Neural-network predictions

ML-r²SCAN+rVV10 shifted to the HSE06 gap predicts that YAsO3 (space group P2_1/m) has an efficiency of an ideal solar cell 0.5 μm thick by direct absorption of 0 %.

ML-r²SCAN+rVV10 shifted to the HSE06 gap predicts that the plutonium silver iridium iodide PuAg2IrI10 (space group Imma) has an efficiency of an ideal solar cell 0.5 μm thick by direct absorption of 24 %.